Task: estimate the ML-r2SCAN with HSE06's shift result for amorphous Al85Zn15 oxide (remark: a learned potential made the glass; this method failed a lab check).
Answer: predicted Tauc gap 4.71 eV

Q: What does ML-r2SCAN with HSE06's shift give for amorphous silicon barium indium oxynitride (Ba/(Si+Ba+In) = 0.25, In/(Si+Ba+In) = 0.13, N/(N+O) = 0.39) (remark: a learned potential made the glass; this method failed a lab check)?
A: The predicted Tauc gap is 3.94 eV.

Q: What does ML-r2SCAN with HSE06's shift give for glassy Hf$_{18.9}$Al$_{11}$Ta$_{4.5}$O$_{65.6}$ (remark: a learned potential made the glass; this method failed a lab check)?
A: The predicted Tauc gap is 5.11 eV.

Task: estimate the ML-r2SCAN with HSE06's shift result for amorphous Lu44Cu36Al20 oxide (remark: a learned potential made the glass; this method failed a lab check).
Answer: predicted Tauc gap 3.93 eV

Q: What does ML-r2SCAN with HSE06's shift give for amorphous W41As21Sc10Se28 (remark: a learned potential made the glass; this method failed a lab check)?
A: The predicted Tauc gap is 2.13 eV.

Task: estimate the ML-r2SCAN with HSE06's shift result for amorphous BiLaOx (Bi:La = 56:44) (remark: a learned potential made the glass; this method failed a lab check).
Answer: predicted Tauc gap 3.21 eV

Q: What does ML-r2SCAN with HSE06's shift give for amorphous titanium indium oxynitride (In/(Ti+In) = 0.15, N/(N+O) = 0.38) (remark: a learned potential made the glass; this method failed a lab check)?
A: The predicted Tauc gap is 2.97 eV.

Task: estimate the ML-r2SCAN with HSE06's shift result for amorphous Zr63Si37 oxide (remark: a learned potential made the glass; this method failed a lab check).
Answer: predicted Tauc gap 5.39 eV

Task: estimate the ML-r2SCAN with HSE06's shift result for amorphous Ge11Sb17Te53Se19 (remark: a learned potential made the glass; this method failed a lab check).
Answer: predicted Tauc gap 0.76 eV

Q: What does ML-r2SCAN with HSE06's shift give for amorphous Ni59Hf36La5 oxide (remark: a learned potential made the glass; this method failed a lab check)?
A: The predicted Tauc gap is 4.55 eV.

Task: estimate the ML-r2SCAN with HSE06's shift result for a-Ge<sub>0.38</sub>Ti<sub>0.37</sub>Se<sub>0.18</sub>B<sub>0.07</sub> (remark: a learned potential made the glass; this method failed a lab check).
Answer: predicted Tauc gap 2.01 eV

Task: estimate the ML-r2SCAN with HSE06's shift result for a-Se<sub>0.5</sub>Sb<sub>0.31</sub>Si<sub>0.11</sub>S<sub>0.08</sub> (remark: a learned potential made the glass; this method failed a lab check).
Answer: predicted Tauc gap 1.49 eV